Estimates, from a fitted model

Columns: ML-estimated specific electrical resistance [microhm-centimetres]; ML-estimated bulk modulus [GPa]
Hf<sub>4</sub>Pd<sub>2</sub>O | 282 169
CrPRh | 221 178
CsNi<sub>2</sub>S<sub>2</sub> | 186 34.3
CePt<sub>2</sub>C<sub>2</sub> | 90 167
GdPbS | 121 54
Pr(Sb3Mn)4 | 201 64
Na2Ge [P-31m] | 117 23.6
ZrB | 36.5 175
Zr<sub>2</sub>AlN | 39.8 157
Sr<sub>3</sub>Sn<sub>13</sub>Ru<sub>0.04</sub>Rh<sub>3.96</sub> | 134 75
LaGa<sub>1.31</sub>Si<sub>0.69</sub> [I4<sub>1</sub>/amd] | 65 78
Ti<sub>3</sub>NC<sub>2</sub> | 27.4 262
Y2Zn2C | 78 86
Gd<sub>4</sub>Ni | 172 41.5
YbCd4Cu | 18.7 62
Ni<sub>2</sub>CuS<sub>3</sub> | 195 99
CrPtGa | 95 154
Cr<sub>2</sub>Gd<sub>8</sub>Se | 290 46.8
TaSiTe | 92 48.4
PrCo4Sb12 | 127 91
CaOs<sub>4</sub>As<sub>12</sub> | 732 142
Li<sub>0.8</sub>Na<sub>0.2</sub> | 11.8 10.6
V2N3 [I-43d] | 141 223
Sr2Si3Rh | 76 65
Ni<sub>0.63</sub>Au<sub>0.37</sub> | 13.5 177
Tm<sub>2</sub>HfN<sub>3</sub> | 24.8 200
Zn4N | 45.0 82
GdPtMo | 82 135
Sr<sub>2</sub>BiSnAu | 62 45.2
NbFe<sub>5</sub> | 61 167
NdNi2N2C | 104 163
YbRu<sub>2</sub>B<sub>2</sub>Si | 100 197